Machine-learning estimates, not calculations

* film of cubic Ca(110) on bcc W(111): surrogate r2SCAN+rVV10 interface separation energy 2.41 J m-2
* film of tetragonal AgLaOS(001) on tetragonal AlInAs2(112) [zincblende (110)]: surrogate r2SCAN+rVV10 interface separation energy 0.97 J m-2
* film of cubic NbC(100) on cubic RuSi(100): surrogate r2SCAN+rVV10 (remark: this method failed a lab check: work of separation) interface separation energy 2.43 J m-2
* film of hexagonal NbSe2(0001) on orthorhombic SrZnO2(001): surrogate r2SCAN+rVV10 (remark: this method failed a lab check: work of separation) interface separation energy 0.64 J m-2
* film of orthorhombic Cu2SnTe3(010) on orthorhombic Ir2Si(010): surrogate r2SCAN+rVV10 interface separation energy 1.8 J m-2
* C2/m NbTe2(20-1) on Pnma Co2Si(001): surrogate r2SCAN+rVV10 interface separation energy 1.29 J m-2
* Fm-3m SrCl2(111) on R-3m KLaTe2(0001): surrogate r2SCAN+rVV10 interface separation energy 0.21 J m-2
* Cu3Au(111)/Ca-terminated CaTiO3(010) interface: surrogate r2SCAN+rVV10 (remark: this method failed a lab check: a work of adhesion's change between two substrates) work of interfacial separation per unit area 0.97 J m-2
* film of γ-AgI(110) on cubic ZnSe2(110): surrogate r2SCAN+rVV10 interface separation energy 0.6 J m-2
* film of tetragonal Hf2Ge(112) on hexagonal MoS2(0001): surrogate r2SCAN+rVV10 (remark: this method failed a lab check: work of separation) interface separation energy 1.29 J m-2
* CuPd(110)/Li3PO4(110) interface: surrogate r2SCAN+rVV10 (remark: this method failed a lab check: a work of adhesion's change between two substrates) work of interfacial separation per unit area 0.61 J m-2
* film of wurtz-kesterite Ag2ZnSiS4(010) on orthorhombic Rb2P3(111): surrogate r2SCAN+rVV10 interface separation energy 0.52 J m-2
* film of tetragonal TaP(103) on hexagonal Zr5Al3C(10-11): surrogate r2SCAN+rVV10 interface separation energy 3.19 J m-2
* film of rutile IrO2(110) on wurtzite-derived Mg2PN3(100): surrogate r2SCAN+rVV10 (remark: this method failed a lab check: work of separation) interface separation energy 1.5 J m-2
* film of tetragonal NbAs(001) on B2 YAg(110): surrogate r2SCAN+rVV10 interface separation energy 3.08 J m-2
* film of hcp Os(0001) on tetragonal TiAl(110): surrogate r2SCAN+rVV10 interface separation energy 4.76 J m-2
* Sc(0001)/MoO2(100) interface: surrogate r2SCAN+rVV10 (remark: this method has passed no lab check, and failed one on pairs that react) work of interfacial separation per unit area 3.81 J m-2
* film of cubic RbCaF3(100) on cubic CsBr(110): surrogate r2SCAN+rVV10 interface separation energy 0.37 J m-2
* film of α-Pt2Si(100) on perovskite CaSnO3(001): surrogate r2SCAN+rVV10 (remark: this method failed a lab check: work of separation) interface separation energy 1.81 J m-2
* film of cubic LaRh2(110) on A15 Nb3Te(110): surrogate r2SCAN+rVV10 interface separation energy 5.26 J m-2
* Fm-3m TbAs(100) on P-43n Ag3PO4(100): surrogate r2SCAN+rVV10 (remark: this method failed a lab check: work of separation) interface separation energy 1.7 J m-2
* film of tetragonal Sn(110) on orthorhombic Sr2Nb2O7(010): surrogate r2SCAN+rVV10 (remark: this method failed a lab check: work of separation) interface separation energy 0.34 J m-2
* film of tetragonal MoSi2(110) on MAX-phase Ti2AlN(0001): surrogate r2SCAN+rVV10 interface separation energy 5.02 J m-2
* Na(110)/PbF2(111) interface: surrogate r2SCAN+rVV10 (remark: this method failed a lab check: a work of adhesion's change between two substrates) work of interfacial separation per unit area 0.92 J m-2
* film of cubic RuAl(100) on tetragonal Mo3B2(110): surrogate r2SCAN+rVV10 interface separation energy 6.97 J m-2
* film of trigonal CaMg2Bi2(0001) on rhombohedral Ba2NF(01-12): surrogate r2SCAN+rVV10 interface separation energy 0.75 J m-2
* film of hexagonal Ti(0001) on cubic GaSb(111)B: surrogate r2SCAN+rVV10 (remark: this method failed a lab check: work of separation) interface separation energy 3.01 J m-2
* Bi(0001)/CoSi(110) interface: surrogate r2SCAN+rVV10 (remark: this method has passed no lab check, and failed one on pairs that react) work of interfacial separation per unit area 0.81 J m-2
* I4/mcm Ir3Si(101) on Cmcm BaPd(010): surrogate r2SCAN+rVV10 interface separation energy 2.04 J m-2
* film of rhombohedral PdCoO2(01-15) on hexagonal NbSi2(0001): surrogate r2SCAN+rVV10 interface separation energy 3.27 J m-2
* film of cubic NdB6(111) on cubic NaBr(100): surrogate r2SCAN+rVV10 (remark: this method failed a lab check: work of separation) interface separation energy 0.36 J m-2
* film of hexagonal Ta2GaC(0001) on orthorhombic CaAg(010): surrogate r2SCAN+rVV10 interface separation energy 2.24 J m-2